# Properties predicted by machine learning

| Compound | Space group | Functional | Valence-band hole effective mass [m_0] |
|---|---|---|---|
| yttrium zinc aluminum selenide YZn2AlSe5 | I4_1/a | ML-r2SCAN | 1.0 |